Estimates for ideal, clean interfaces

Crystal	Theory	Remark	Work per unit area to separate the interface into two free surfaces [J m⁻²]
Fd-3m LuIr2(100) on P-4m2 Si3Ge(110) [diamond structure (100)]	ML-r2SCAN+rVV10	this method failed a lab check: work of separation	4.72
W2B(101) (I4/mcm)/LiBr(100) (Fm-3m)	ML-r2SCAN+rVV10	this method failed a lab check: work of separation	0.57